Surrogate-model predictions

surrogate HSE06 hybrid DFT run on gallium mononitride, Hf_Ga-Sc_Ga associate finished: complex binding energy for neutral pair from neutral constituents (isolated defects minus complex) = 0.1 eV